Estimated by a model fitted to DFT

surrogate r²SCAN+rVV10 gives I4/mmm OsAl2 (001) on top of C2/m MgV2O6 (001) an interfacial work of separation of 2.17 J/m².
surrogate r²SCAN+rVV10 predicts that P6_3/mmc Ru (10-10) on top of P4_2/mnm IrO2 (101) has an interfacial work of separation of 4.21 J/m².
surrogate r²SCAN+rVV10 gives the interface between Bi (0001) and C-terminated Ti3AlC (001) (antiperovskite type) (remark: this method has passed no lab check, and failed one on pairs that react) an interfacial work of separation of 1.59 J/m².
surrogate r²SCAN+rVV10 gives Pbam Ru5Si3 (010) on top of I4/mmm Ba4As2O (001) (remark: this method failed a lab check: work of separation) an interfacial work of separation of 1.91 J/m².
surrogate r²SCAN+rVV10 gives Fm-3m TbAs (100) on top of Pm-3m LaAlO3 (110) (remark: this method failed a lab check: work of separation) an interfacial work of separation of 0.94 J/m².
surrogate r²SCAN+rVV10 gives P-3m1 CaMg2Sb2 (0001) on top of P6_3/mmc BN (0001) an interfacial work of separation of 0.32 J/m².
surrogate r²SCAN+rVV10 gives R-3c Zr3O (10-11) on top of Pnma HfSi (001) an interfacial work of separation of 2.96 J/m².
surrogate r²SCAN+rVV10 gives R-3m TlErS2(0001) on P42/mnm TiO2(110) an interfacial work of separation of 0.25 J/m².
surrogate r²SCAN+rVV10 gives R3c BiFeO3 (11-20) on top of Cmc2_1 Bi2SiO5 (110) an interfacial work of separation of 1.22 J/m².
surrogate r²SCAN+rVV10 gives Fm-3m CoSi2 (110) on top of P-3m1 Ag2F (01-11) an interfacial work of separation of 1.69 J/m².
surrogate r²SCAN+rVV10 gives P63/mmc Nb2AlC(0001) on F-43m GaN(111)B (remark: this method failed a lab check: work of separation) an interfacial work of separation of 4.83 J/m².
surrogate r²SCAN+rVV10 predicts that I4/m Nb5Te4(100) on R-3 Mo3Te4(10-11) has an interfacial work of separation of 0.34 J/m².
surrogate r²SCAN+rVV10 gives C2/c Y2SiO5 (10-1) on top of R-3m Sr2NI (0001) an interfacial work of separation of 0.38 J/m².
surrogate r²SCAN+rVV10 gives P4132 Nb3Al2C(100) on P6/mmm TaB2(10-12) an interfacial work of separation of 4.03 J/m².
surrogate r²SCAN+rVV10 predicts that the interface between Y (0001) and B-terminated ScB2 (11−21) (aluminium diboride type) (remark: this method has passed no lab check, and failed one on pairs that react) has an interfacial work of separation of 3.85 J/m².
surrogate r²SCAN+rVV10 predicts that P6_3/mmc PtSb (10-10) on top of R-3m B (11-20) (remark: this method failed a lab check: work of separation) has an interfacial work of separation of 2.06 J/m².
surrogate r²SCAN+rVV10 gives the interface between Rh (111) and Si-terminated W5Si3 (110) (W5Si3 type) (remark: this method has passed no lab check, and failed one on pairs that react) an interfacial work of separation of 4.7 J/m².
surrogate r²SCAN+rVV10 predicts that I4/mmm Ca2ZnN2(001) on Pm-3m SrZrO3(100) has an interfacial work of separation of 1.63 J/m².
surrogate r²SCAN+rVV10 predicts that Cmcm Ca3VN3 (010) on top of R-3c Cr2O3 (0001) has an interfacial work of separation of 2.84 J/m².
surrogate r²SCAN+rVV10 predicts that Im-3m Li (110) on top of Pmn2_1 WTe2 (001) has an interfacial work of separation of 1.18 J/m².
surrogate r²SCAN+rVV10 gives Cmcm SrSn (111) on top of Pm-3m YMg (110) an interfacial work of separation of 1.61 J/m².
surrogate r²SCAN+rVV10 gives P6_3/mmc Tc (0001) on top of P4mm BaTiO3 (100) (remark: this method failed a lab check: work of separation) an interfacial work of separation of 2.29 J/m².
surrogate r²SCAN+rVV10 predicts that Fd-3m ZrMo2 (110) on top of P2_1/c LaTaO4 (001) (remark: this method failed a lab check: work of separation) has an interfacial work of separation of 2.2 J/m².
surrogate r²SCAN+rVV10 gives P213 PdGa(111) on I4/mmm Sr4As2O(001) (remark: this method failed a lab check: work of separation) an interfacial work of separation of 1.67 J/m².